Predictions of a model fitted to DFT for materials that may not exist (not simulated directly).

Calculations on BaMgBO3F in Cm, monoclinic with ML-DFT (r2SCAN) yield a total intensity of the IR-active modes of 4228 km/mol.
Calculations on RbNa2Be2F7 in P21/c with ML-r2SCAN shifted to the HSE06 gap yield a predicted absorption edge offset above Eg of 0.243 eV.
Calculations on the (010) surface of SrZr(PO4)2 in P-1 (from the bulk band edges) with ML-DFT (r2SCAN) yield an electron affinity (EA) of 2.37 eV.
Calculations on PtNb3 in Immm with ML-DFT (r2SCAN) yield a solar-weighted absorptance of an optically thick sample of 32.6 %.